Values estimated by a neural network for real and hypothetical materials (not calculations):

crystal, symmetry, case, functional, remark, (0/−) defect level above the top of the valence band [eV]
orthorhombic RbCdP3O9, #62, Li_Cd center, ML-r2SCAN with HSE06 band edges, further charges may be stable, 1.89
tetragonal YCF7, #140, N_Y center, ML-r2SCAN with HSE06 band edges, further charges may be stable, 4.49
tetragonal BiGa2S4, #126, P_S center, ML-HSE06, further charges may be stable, 0.84
cubic GaAs, #216, Si_As center, ML-HSE06, further charges may be stable, 0.04
cubic Li6SnWS8, #216, Sn_W center, ML-HSE06, further charges may be stable, 1.54
maricite-type AgMgVO4, -, Li_Mg center, ML-r2SCAN with HSE06 band edges, further charges may be stable, 0.82
tetragonal LiGa2AsSe2, #119, V_Se center, ML-r2SCAN+rVV10 with HSE06 band edges, further charges may be stable, 1.56
tetragonal Sr2HCl2F, #129, V_F center, ML-HSE06, further charges may be stable, 5.36
orthorhombic Ga5As3Se3, #25, As_Ga center, ML-HSE06, further charges may be stable, 1.31
Mg2NF, I41/amd, Li on Mg's site, ML-HSE06, further charges may be stable, 0.75
Au3SnP7, P21/m, Si on P's site, ML-HSE06, further charges may be stable, 0.00
trigonal Cs3Sb2Cl9, #164, Sb_i center, ML-r2SCAN+rVV10 with HSE06 band edges, further charges may be stable, 2.03
β-AgAlO2, -, Mg_Al center, ML-r2SCAN with HSE06 band edges, further charges may be stable, 1.31
orthorhombic ordered KMg0.5Zn0.5P, #72, O_P center, ML-r2SCAN with HSE06 band edges, further charges may be stable, 1.67
rhombohedral BS, #166, P_S center, ML-DD-RSH-CAM, further charges may be stable, 1.02
orthorhombic ordered W0.5Mo0.5S2, #38, Ta_W center, ML-HSE06, further charges may be stable, 0.08
rhombohedral ordered Ga0.5Al0.5P, #160, Mn_Al center, ML-HSE06, further charges may be stable, 0.52
Ti2Ni2GaSb, I-42d, N on Sb's site, ML-r2SCAN with HSE06 band edges, further charges may be stable, 0.43
monoclinic CdGeAsP, #9, O_P center, ML-r2SCAN with HSE06 band edges, further charges may be stable, 0.55
tetragonal ordered CdSn0.5Ge0.5As2, #82, V_As center, ML-r2SCAN+rVV10 with HSE06 band edges, further charges may be stable, 0.31
beta-Ba2TiO4, -, Al_Ti center, ML-r2SCAN with HSE06 band edges, further charges may be stable, 1.35
alpha-CaF2, -, Na_Ca center, ML-DD-RSH-CAM, further charges may be stable, 3.51
orthorhombic CoGeTe, #61, N_Te center, ML-r2SCAN with HSE06 band edges, further charges may be stable, 0.34
orthorhombic CaInCrS4, #74, Gd_Ca center, ML-HSE06, further charges may be stable; 4f levels left out, 2.44